Crystal, Symmetry, Case, Method, Ionisation energy [eV]
SrSiTeO6, "P312, no. 149", "(11-20) face, from the bulk band edges", ML-r²SCAN+rVV10, 8.06
SbSiSe3, "R-3, no. 148", "(0001) face, from the bulk band edges", ML-r²SCAN+rVV10, 5.00
Ag3Sn2Si3P6, "I-43m, no. 217", "(100) face, from the bulk band edges", ML-HSE06 hybrid DFT, 4.64
InAl2MoO6, "C2/m, no. 12", "(10-1) face, from the bulk band edges", ML-r2SCAN meta-GGA, 5.63
RhYO3, "R-3c, no. 167", "(0001) face, from the bulk band edges", ML-HSE06 hybrid DFT, 5.45
TiSeO4, "C2/c, no. 15", "(021) face, from the bulk band edges", ML-r2SCAN meta-GGA, 7.36
Mg2ZnTeS2, Cmc21, "(221) surface, from the bulk band edges", ML-r2SCAN meta-GGA, 6.26
LaMg3Sb3, "R-3, no. 148", "(0001) face, from the bulk band edges", ML-r²SCAN+rVV10, 4.16
AuCrSe2, "R-3m, no. 166", "(01-15) face, from the bulk band edges", ML-r2SCAN meta-GGA, 5.40
SnMo2O8, "C2/c, no. 15", "(001) face, from the bulk band edges", ML-HSE06 hybrid DFT, 9.43
Mg3ZnO4, "Cmmm, no. 65", "(110) face, from the bulk band edges", ML-HSE06 hybrid DFT, 6.32
BaFr4Se3, "P4/mmm, no. 123", "(001) face, from the bulk band edges", ML-HSE06 hybrid DFT, 3.25